{"formula": "Sr2ZnSnSeO3", "sg": "No. 13", "case": "(010)-oriented surface, from the bulk band edges", "xc": "ML-HSE06 hybrid DFT", "ionization potential [eV]": 4.35}
{"formula": "melt-quenched amorphous Ge23Se58Si4Ta15", "xc": "ML-r²SCAN+rVV10", "remark": "a learned potential made the glass", "density [g/cm³]": 5.38}
{"formula": "RhTe/CdZnTe2 (110)", "xc": "ML-r2SCAN meta-GGA", "interface energy [J/m²]": 0.48}
{"formula": "ScIn3/AlGaAs2 (110)", "xc": "ML-r²SCAN with HSE06 band edges", "remark": "this method failed a lab check", "electron barrier [eV]": 0.80}
{"formula": "Na2AgIn2", "sg": "No. 166", "case": "(0001)-oriented surface", "xc": "ML-r2SCAN meta-GGA", "surface energy [J/m²]": 0.25}
{"formula": "Y3InAgSb3Au4", "sg": "No. 156", "xc": "ML-DFT (PBEsol)", "resistivity at 300 K [μΩ cm]": 56}
{"formula": "ZnPtF6 (01-12)/GaAs (111)A stack, fit 2", "xc": "ML-r²SCAN+rVV10", "remark": "this method failed a lab check", "work of separation [J/m²]": 0.94}
{"formula": "TlCd(NO2)3", "sg": "No. 146", "case": "H_i", "xc": "ML-r²SCAN with HSE06 band edges", "remark": "further charges may be stable", "transition level above valence band (0/-1) [eV]": 2.51}